## tetragonal MoTiSe₅ [P4₁2₁2]
ML-hybrid DFT (HSE06) results
predicted band gap: 0.36 eV

## 1L-MoTe₂ in contact with Au(111)
ML-r²SCAN+rVV10 results
unrelaxed work of separation: 0.77 J/m²

## tetragonal Pt₈Fe(001) slab [I4/mmm]
ML-DFT (r2SCAN) results
work function: 5.36 eV

## amorphous Ge51Y43H6 oxynitride with 63% N
ML-r²SCAN with HSE06's shift results
remark: a learned potential made the glass; this method failed a lab check
predicted Tauc gap: 3.36 eV

## NH4Sn(SO4)F [P21/c]
ML-r²SCAN+rVV10 results
shear modulus: 12.7 GPa

## rhombohedral Rh₃Bi₂Si(12-32) slab [R-3m]
ML-DFT (r2SCAN) results
work function: 4.29 eV

## tetragonal InMg₂LiSe₄(001) slab [I-42m], from the bulk band edges
ML-hybrid DFT (HSE06) results
ionization potential: 6.79 eV

## orthorhombic Bi₂Fe₂RaBa₃S₁₀ [Pnma]
ML-r²SCAN+rVV10 and HSE06 results
static permittivity: 16.8

## orthorhombic Si₃RuO₈ [Immm], ruthenium–silicon anti-site defect pair, charge: 0
ML-DFT (r2SCAN) results
energy to exchange two nearby atoms: 0.42 eV

## trigonal Cd₂TeSe [P3m1]
ML-r²SCAN+rVV10 results
hole mass: 0.70 m_e

## Al0.75Ga0.25As/ZnS0.4375Se0.5625 on In0.3125Ga0.6875As(001)
ML-HSE06 + SOC results
remark: this method failed a lab check
electron barrier from the first layer into the second: -0.24 eV

## Ga solute in Ag at 600 K
ML-DFT (r2SCAN) results
free energy of segregation to grain boundaries: -0.19 eV

## hexagonal CdZn₇Te₆Se₂ [P-6], 300 K
ML-DFT (r2SCAN) results
isotopically pure lattice thermal conductivity: 6.6 W/(m K)

## 1L-GeS in contact with RhTe₂
ML-r²SCAN+rVV10 with HSE06 band edges results
remark: this method failed a lab check
electron barrier: 1.71 eV

## a-Mg₀.₄₇Al₀.₃₂Si₀.₂₁O₁.₃₇
ML-DFT (r2SCAN) results
remark: a learned potential made the glass
formation energy: -2.98 eV/atom

## Ba3MgMnO6 [R-3c]
ML-r²SCAN+U results
hole mass: 4.7 m_e

## orthorhombic IrBi₂(131) slab [Cmcm]
an ML model of the study of adsorption in HSE06+D4 (starting from r²SCAN's structures) results
adsorption energy of O by HSE06+D4: 1.11 eV

## a-Ge₀.₂₁Si₀.₃₆Te₀.₂₈Se₀.₁₅
ML-r²SCAN+rVV10 results
remark: a learned potential made the glass
density: 4.25 g/cm³

## amorphous As30Ge48S22
ML-r²SCAN+D3 results
remark: a learned potential made the glass
formation energy: -0.02 eV/atom

## Ca4(GeN2)N2 [Pnma]
ML-DFT (r2SCAN) results
predicted band gap: 1.92 eV

## cubic In₄AlP₅ [P-43m]
ML-DFT (r2SCAN) results
mean lattice thermal conductivity with one isotope of each element at 300 K by the Boltzmann equation in r2SCAN: 39 W/(m K)

## Sr-terminated SrHfO₃(101) (orthorhombic perovskite type)–CuAu(101) interface
ML-r²SCAN+rVV10 results
remark: this method failed a lab check
work of separation: 0.97 J/m²

## monoclinic EuSrBaRbTe₂O₁₂ [C2/m]
ML-hybrid DFT (HSE06) results
predicted band gap: 2.63 eV

## amorphous Si74Mg26 oxide
ML-DFT (r2SCAN) results
remark: a learned potential made the glass
predicted gap with tail states: 4.45 eV

## a-Zn₀.₃₈Te₀.₃Sr₀.₂₄Ti₀.₀₈O₁.₃₈
ML-r²SCAN+rVV10 results
remark: a learned potential made the glass
formation energy: -2.01 eV/atom

## orthorhombic PaTl₂RbF₈(010) slab [Cmcm]
ML-DFT (r2SCAN) results
ionization potential: 6.43 eV

## Fe₀.₅₂Y₀.₁₅B₀.₃₃ amorphous alloy
ML-DFT (r2SCAN) results
remark: a learned potential made the glass; the modulus is about 15% above a fully relaxed glass's
Young's modulus: 136 GPa

## HfSi₂/GaN(0001) stack
ML-r²SCAN with HSE06 band edges results
remark: this method failed a lab check
electron barrier: 0.28 eV

## junction between InP and Al₀.₆₂₅Ga₀.₃₇₅As₀.₅Sb₀.₅ grown on InP(001)
ML-HSE06 + SOC results
remark: this method failed a lab check
electron barrier from the first layer into the second: 0.74 eV

## Ti2N on InAlAs2(001)
ML-DFT (r2SCAN) results
interface energy: 0.82 J/m²

## orthorhombic Zn₃Nd(012) slab [Pnma]
ML-DFT (r2SCAN) results
work function: 3.49 eV

## face-centered cubic Rh, Cr as a dilute alloying solute
ML-DFT (r2SCAN) results
heat of solution from its element: -0.57 eV